Machine-learning estimates, not calculations

* P-1 HfZrO4(101) [baddeleyite (-101)] on Cmcm InPO4(010): ML-estimated r²SCAN+rVV10 work of separation 1.91 J/m²
* Fm-3m GeTe(100) on Fm-3m PbS(100): ML-estimated r²SCAN+rVV10 work of separation 0.65 J/m²
* P63/mmc WS2(0001) on P63mc CdS(0001)A: ML-estimated r²SCAN+rVV10 work of separation 0.27 J/m²
* hexagonal Nb4AlC3 (0001)/cubic antiperovskite Sr3BiN (110) interface: ML-estimated r²SCAN+rVV10 (remark: this method failed a lab check: work of separation) work of separation 1.12 J/m²
* P-3m1 HfTe2(0001) on Cmcm YSi(111): ML-estimated r²SCAN+rVV10 work of separation 0.77 J/m²
* tetragonal W2B (001)/anti-ThCr2Si2-type Gd2BiO2 (001) interface: ML-estimated r²SCAN+rVV10 work of separation 3.78 J/m²
* Fd-3m LaRh2(111) on P63mc BeO(0001)A: ML-estimated r²SCAN+rVV10 (remark: this method failed a lab check: work of separation) work of separation 2.09 J/m²
* trigonal MgI2 (01-11)/cubic Li2S (110) interface: ML-estimated r²SCAN+rVV10 work of separation 0.48 J/m²
* Sc (0001) on C40-structured VSi2 (0001): ML-estimated r²SCAN+rVV10 (remark: this method has passed no lab check, and failed one on pairs that react) work of separation 3.52 J/m²
* cubic HfO2 (110)/tetragonal NiSi3P4 (100) interface: ML-estimated r²SCAN+rVV10 work of separation 0.64 J/m²
* B2 PrHg (110)/C-type Dy2O3 (110) interface: ML-estimated r²SCAN+rVV10 (remark: this method failed a lab check: work of separation) work of separation 1.87 J/m²
* hexagonal Sc2O2S (0001)/cubic CsPbBr3 (100) interface: ML-estimated r²SCAN+rVV10 work of separation 0.33 J/m²
* B32 LiGa (111)/rhombohedral Fe2O3 (0001) interface: ML-estimated r²SCAN+rVV10 (remark: this method failed a lab check: work of separation) work of separation 2.4 J/m²
* cementite-type Cr3C (001)/bct In (110) interface: ML-estimated r²SCAN+rVV10 work of separation 3.1 J/m²
* P63/mmc LiO(10-10) on Pnna GeAsSe(001): ML-estimated r²SCAN+rVV10 work of separation 0.23 J/m²
* cubic Laves phase ZrW2 (111)/tetragonal TaRu (110) interface: ML-estimated r²SCAN+rVV10 work of separation 5.77 J/m²
* α-Al (111)/tetragonal LaOF (101) interface: ML-estimated r²SCAN+rVV10 (remark: this method failed a lab check: work of separation) work of separation 1.04 J/m²
* cubic LaMg (100)/orthorhombic BaZnF4 (010) interface: ML-estimated r²SCAN+rVV10 (remark: this method failed a lab check: work of separation) work of separation 0.61 J/m²
* Fm-3m NiSi2(110) on Immm Nb3B4(001): ML-estimated r²SCAN+rVV10 work of separation 3.76 J/m²
* trigonal Ag2BaS2 (0001)/orthorhombic Sb2S3 (100) interface: ML-estimated r²SCAN+rVV10 work of separation 0.39 J/m²
* tetragonal NbAs (001)/orthorhombic Cu2GeTe3 (010) interface: ML-estimated r²SCAN+rVV10 work of separation 2.52 J/m²
* tetragonal Fe2B (101)/CaF2-type NiSi2 (111) interface: ML-estimated r²SCAN+rVV10 work of separation 3.69 J/m²
* tetragonal CoPt (101)/orthorhombic YFeO3 (110) interface: ML-estimated r²SCAN+rVV10 (remark: this method failed a lab check: work of separation) work of separation 1.25 J/m²
* Pm-3m PrMg(100) on P6/mmm ScB2(11-20): ML-estimated r²SCAN+rVV10 work of separation 2.94 J/m²